Machine-learning estimates, not calculations

## orthorhombic HfO2 [Pca21], Mn–Co defect pair (Mn_i–Co_i)
surrogate HSE06 results
pairing energy ((Co_i–Mn_i)^• from Co_i^• + Mn_i^×, > 0 is attractive): 0.4 eV

## wurtzite GaN [P63mc], Hf on Ga's site next to Mg on Ga's site
surrogate HSE06 results
pairing energy (neutral defects, > 0 is attractive): 3.61 eV

## baddeleyite (ZrO2), Cu–Ga defect pair (Cu_i–Ga_Zr)
estimated HSE06 results
pairing energy ((Ga_Zr–Cu_i)′′′ from Ga_Zr′ + Cu_i′ + e⁻, > 0 is attractive): 0.58 eV

## 4H-SiC, Te–H defect pair (Te_C–H_C)
estimated HSE06 results
pairing energy ((H_C–Te_C)′ from H_C′ + Te_C^×, > 0 is attractive): 2.37 eV